- ZrSe3 (001) deposited on LaCuO2 (01-12): ML-r2SCAN+rVV10 with HSE06 band edges valence band lineup (film measured from the substrate) 0.16 eV
- Ag5Bi2O6 (silver bismuth oxide) (P-31m): ML-r2SCAN unscreened plasma frequency 1.73 eV